ML estimates for known or invented materials (not calculations).

| compound | method | remark | Ec − EF at the interface [eV] |
|---|---|---|---|
| Im-3m Mo(100) on Fm-3m SrO(100) | ML-r2SCAN+rVV10 with HSE06 band edges | this method failed a lab check | 0.77 |
| Mo5Ge3 (101)/NaCl (100) Schottky contact | ML-r2SCAN+rVV10 with HSE06 band edges | this method failed a lab check | 2.08 |
| LaZn (110)/SrMg2As2 (0001) Schottky contact | ML-r2SCAN+rVV10 with HSE06 band edges | this method failed a lab check | 0.46 |
| LiTl (110)/t-ZrO2 (100) Schottky contact, lattice match 2 | ML-r2SCAN+rVV10 with HSE06 band edges | this method failed a lab check | 1.26 |
| MnPd (101)/BaAu2P4 (001) Schottky contact | ML-r2SCAN+rVV10 with HSE06 band edges | this method failed a lab check | 0.36 |
| DyH2 (111)/Ca4As2O (001) Schottky contact | ML-r2SCAN+rVV10 with HSE06 band edges | this method failed a lab check; 4f levels left out | 0.17 |
| cubic TaN (100)/YNiBi (100) Schottky contact | ML-r2SCAN+rVV10 with HSE06 band edges | this method failed a lab check | 0.16 |
| P63/mmc Pt2B(0001) on Pnnm In4Se3(100) | ML-r2SCAN+rVV10 with HSE06 band edges | this method failed a lab check | 0.14 |